Estimates for ideal, clean interfaces

Task: estimate the estimated r2SCAN+rVV10 result for Pm-3m TbHg(110) on I41/amd HfSiO4(101) (remark: this method failed a lab check: work of separation).
Answer: work of separation W_sep 2.03 J/m2

Q: What does estimated r2SCAN+rVV10 give for Pm-3m TmAu(110) on P21/m ZrTe3(10-1)?
A: The work of separation W_sep is 1.7 J/m2.

Q: What does estimated r2SCAN+rVV10 give for Pt(001) on PtSi(111) (MnP structure) (remark: this method has passed no lab check, and failed one on pairs that react)?
A: The work of separation W_sep is 3.89 J/m2.

Q: What does estimated r2SCAN+rVV10 give for the hexagonal PdTe(10-10)/monoclinic Ta2Se3(10-1) interface?
A: The work of separation W_sep is 0.46 J/m2.

Q: What does estimated r2SCAN+rVV10 give for Fm-3m Co(111) on Fm-3m PaN(111)?
A: The work of separation W_sep is 5.14 J/m2.

Task: estimate the estimated r2SCAN+rVV10 result for MgB2(10−11) covered by Pt(111) (remark: this method has passed no lab check, and failed one on pairs that react).
Answer: work of separation W_sep 3.9 J/m2

Q: What does estimated r2SCAN+rVV10 give for Ti-terminated CaTiO3(010) covered by Sc(0001) (remark: this method failed a lab check: a work of adhesion's change between two substrates)?
A: The work of separation W_sep is 2.92 J/m2.

Q: What does estimated r2SCAN+rVV10 give for the hexagonal V2GaC(10-10)/trigonal BaZnO2(01-12) interface (remark: this method failed a lab check: work of separation)?
A: The work of separation W_sep is 1.19 J/m2.

Q: What does estimated r2SCAN+rVV10 give for the cubic CdS(110)/trigonal BaZnO2(10-10) interface?
A: The work of separation W_sep is 1.19 J/m2.

Q: What does estimated r2SCAN+rVV10 give for the rhombohedral Bi3Se4(0001)/hexagonal Re(0001) interface?
A: The work of separation W_sep is 2.35 J/m2.

Task: estimate the estimated r2SCAN+rVV10 result for I4/m Hf5Te4(110) on Fd-3m ZrMo2(100).
Answer: work of separation W_sep 2.26 J/m2

Task: estimate the estimated r2SCAN+rVV10 result for Ir(111) on HfSiO4(100) (zircon structure) (remark: this method failed a lab check: a work of adhesion's change between two substrates).
Answer: work of separation W_sep 1.37 J/m2

Q: What does estimated r2SCAN+rVV10 give for the cubic LaMg(110)/trigonal PtTe2(0001) interface?
A: The work of separation W_sep is 1.59 J/m2.

Task: estimate the estimated r2SCAN+rVV10 result for the tetragonal YB4(100)/orthorhombic RuAl2(001) interface (remark: this method failed a lab check: work of separation).
Answer: work of separation W_sep 2.37 J/m2

Q: What does estimated r2SCAN+rVV10 give for Fm-3m Au(100) on Immm Nb3B4(001)?
A: The work of separation W_sep is 3.56 J/m2.

Task: estimate the estimated r2SCAN+rVV10 result for the cubic TiRe(100)/cubic Fe3Al(100) interface.
Answer: work of separation W_sep 5.97 J/m2

Task: estimate the estimated r2SCAN+rVV10 result for the hexagonal Pt2Si3(0001)/trigonal CaSb2O6(10-11) interface (remark: this method failed a lab check: work of separation).
Answer: work of separation W_sep 2.25 J/m2

Task: estimate the estimated r2SCAN+rVV10 result for the tetragonal TiAlN2(110) [rock salt (100)]/tetragonal In(110) interface.
Answer: work of separation W_sep 0.83 J/m2

Task: estimate the estimated r2SCAN+rVV10 result for Fm-3m TiC(100) on Pm-3m TmAu(100).
Answer: work of separation W_sep 2.76 J/m2

Task: estimate the estimated r2SCAN+rVV10 result for P4/mmm BaNb4O6(100) on I4/mcm Co2B(101).
Answer: work of separation W_sep 3.75 J/m2

Task: estimate the estimated r2SCAN+rVV10 result for KCl(110) covered by Ti(0001) (remark: this method failed a lab check: a work of adhesion's change between two substrates).
Answer: work of separation W_sep 0.75 J/m2

Task: estimate the estimated r2SCAN+rVV10 result for the rhombohedral SmSI(0001)/hexagonal YSF(0001) interface.
Answer: work of separation W_sep 0.25 J/m2

Task: estimate the estimated r2SCAN+rVV10 result for the hexagonal Pt2Si3(0001)/cubic VH2(111) interface.
Answer: work of separation W_sep 2.07 J/m2

Task: estimate the estimated r2SCAN+rVV10 result for the tetragonal Mo3B2(201)/monoclinic TaSe3(001) interface.
Answer: work of separation W_sep 1.69 J/m2

Q: What does estimated r2SCAN+rVV10 give for Na(110) on LaOBr(001) (matlockite structure) (remark: this method failed a lab check: a work of adhesion's change between two substrates)?
A: The work of separation W_sep is 0.28 J/m2.

Task: estimate the estimated r2SCAN+rVV10 result for the cubic Co2FeAl(110)/tetragonal BaTe2(112) interface (remark: this method failed a lab check: work of separation).
Answer: work of separation W_sep 1.74 J/m2

Task: estimate the estimated r2SCAN+rVV10 result for the cubic NbIr3(100)/cubic GaSb(100) interface (remark: this method failed a lab check: work of separation).
Answer: work of separation W_sep 3.39 J/m2

Q: What does estimated r2SCAN+rVV10 give for the cubic YPd3(100)/monoclinic BiSe2(100) interface (remark: this method failed a lab check: work of separation)?
A: The work of separation W_sep is 2.33 J/m2.

Q: What does estimated r2SCAN+rVV10 give for the tetragonal GeO2(100)/tetragonal Ba3TiS5(001) interface?
A: The work of separation W_sep is 0.91 J/m2.

Task: estimate the estimated r2SCAN+rVV10 result for the cubic V3Ge(110)/cubic LaZn(100) interface.
Answer: work of separation W_sep 3.52 J/m2

Q: What does estimated r2SCAN+rVV10 give for the cubic TmIn3(100)/cubic ErMg(110) interface?
A: The work of separation W_sep is 2.2 J/m2.

Q: What does estimated r2SCAN+rVV10 give for the orthorhombic PdSe2(001)/cubic AlAs(110) interface?
A: The work of separation W_sep is 0.38 J/m2.